{"compound": "a-Ge35As48Se17", "method": "ML-r2SCAN+rVV10", "remark": "a learned potential made the glass", "E-modulus [GPa]": 39.6}
{"compound": "HoAuSeS", "space_group": "P3m1", "method": "ML-r2SCAN+rVV10", "E_f [eV atom⁻¹]": -1.33}
{"compound": "GaAs1−xSbx (x = 0.875)/AlAs1−xPx (x = 0.25) heterostructure on a (001) GaAs substrate", "method": "ML-HSE06 with spin–orbit coupling", "remark": "this method failed a lab check", "conduction band offset (AlAs0.75P0.25 relative to GaAs0.125Sb0.875) [eV]": -0.21}
{"compound": "Ba2LaInSe5", "space_group": "R32", "method": "ML-HSE06", "electronic part of the relative permittivity (εel)": 5.92}
{"compound": "LaGd4ZnAsO6", "space_group": "Ibca", "method": "ML-r²SCAN", "hole effective mass mh* [m0]": 0.73}
{"compound": "K4CuP2S8", "space_group": "P-1", "system": "neutral Va_Cu, Cu-rich", "method": "ML-r2SCAN+rVV10", "E_form [eV]": 1.57}
{"compound": "AuRuTe4", "space_group": "P2/m", "method": "ML-r2SCAN+rVV10", "predicted bandgap energy [eV]": 0.00}
{"compound": "H-terminated diamond(100) with a Ti2N overlayer", "method": "ML-r²SCAN", "interfacial energy [J/m²]": 2.57}